The ML-estimated work function of CsRh2As2 is on the order of 1.64 eV.
The ML-estimated photoelectric work function of CuBi(BSe3)2 is 3.84 eV.